Neural-network predictions for real and hypothetical materials (not first-principles results):

Formula; Symmetry; Theory; Phonon-limited resistivity at 300 K [μΩ cm]
Mo2GeC; P63/mmc; ML-r²SCAN; 40